formula	symmetry	case	functional	surface energy [J/m2]
Ga₂AlIr₅Sc₂(310) surface	P4/mbm	-	ML-r²SCAN	2.09
Pd4SnSi	Pnma	(102) surface	ML-r²SCAN	1.33